Surrogate-model predictions

{"formula": "Fm-3m ZrB12(110) on Pm-3m LaZn(110)", "xc": "surrogate r²SCAN+rVV10", "separation work [J/m²]": 3.53}
{"formula": "TiN (100) on top of CoGe (110)", "xc": "surrogate r²SCAN+rVV10", "separation work [J/m²]": 2.37}